Estimated by a model fitted to DFT

At the estimated r2SCAN+rVV10 level, a LaPt2(110)/PrCd(110) junction shows a work of separation of 2.66 J/m².
According to estimated r2SCAN+rVV10, P6222 NbGe2(10-10) on Pnma LaAsTe(001) (remark: this method failed a lab check: work of separation) has a work of separation of 1.36 J/m².
At the estimated r2SCAN+rVV10 level, P21/c Pd7Se2(001) on P63/mmc Ta3AlC2(0001) shows a work of separation of 3.95 J/m².
At the estimated r2SCAN+rVV10 level, Ca(001) on MoN(10−11) (δ-MoN structure) (remark: this method has passed no lab check, and failed one on pairs that react) shows a work of separation of 2.7 J/m².
According to estimated r2SCAN+rVV10, a MoSi2(101)/rhombohedral MoS2(0001) junction (remark: this method failed a lab check: work of separation) has a work of separation of 0.43 J/m².
At the estimated r2SCAN+rVV10 level, a hexagonal La(0001)/InTe(111) junction shows a work of separation of 2.01 J/m².
At the estimated r2SCAN+rVV10 level, I4/m Nb5Se4(110) on Cmcm TaB(010) shows a work of separation of 3.06 J/m².
According to estimated r2SCAN+rVV10, a Tl(0001)/ScPt(111) junction has a work of separation of 1.75 J/m².
According to estimated r2SCAN+rVV10, a TaN(11-20) [P-6m2]/VB(010) junction has a work of separation of 5.21 J/m².
At the estimated r2SCAN+rVV10 level, a PtSn(10-10)/TaGe2(10-11) junction shows a work of separation of 1.89 J/m².
At the estimated r2SCAN+rVV10 level, a β-W(110)/Ag(110) junction shows a work of separation of 3.19 J/m².
At the estimated r2SCAN+rVV10 level, a LaMg(110)/Y2C3(110) junction shows a work of separation of 2.05 J/m².
At the estimated r2SCAN+rVV10 level, P6/mmm LaGa2(0001) on P4/mmm FeNi(001) shows a work of separation of 3.13 J/m².
At the estimated r2SCAN+rVV10 level, a ScAl3(110)/Al(100) junction shows a work of separation of 2.32 J/m².
According to estimated r2SCAN+rVV10, a Zr(0001) coating on β-gallia-type Ga2O3(100) (remark: this method failed a lab check: a work of adhesion's change between two substrates) has a work of separation of 2.15 J/m².
According to estimated r2SCAN+rVV10, a Pd2Ge(10-10)/BaHI(001) junction (remark: this method failed a lab check: work of separation) has a work of separation of 0.61 J/m².
At the estimated r2SCAN+rVV10 level, P63/mmc Hf(0001) on P63/mmc Ta4AlC3(0001) shows a work of separation of 5.1 J/m².
At the estimated r2SCAN+rVV10 level, a Pt(100)/AgScO2(01-12) junction (remark: this method failed a lab check: work of separation) shows a work of separation of 1.78 J/m².
According to estimated r2SCAN+rVV10, I-42d CuInS2(110) on P21/m PbTi3O7(100) has a work of separation of 0.94 J/m².
According to estimated r2SCAN+rVV10, a MgAu(111)/Co2MnGa(110) junction has a work of separation of 2.45 J/m².
According to estimated r2SCAN+rVV10, Pbcn V2C(010) on Fd-3m Ge(110) (remark: this method failed a lab check: work of separation) has a work of separation of 3.33 J/m².
According to estimated r2SCAN+rVV10, a Cu3NbSe4(110)/CaZrO3(001) junction has a work of separation of 0.88 J/m².
According to estimated r2SCAN+rVV10, a Hf5Si3(0001)/Ho(0001) junction has a work of separation of 3.13 J/m².
At the estimated r2SCAN+rVV10 level, a ZrS(001)/cubic CdS(100) junction (remark: this method failed a lab check: work of separation) shows a work of separation of 0.6 J/m².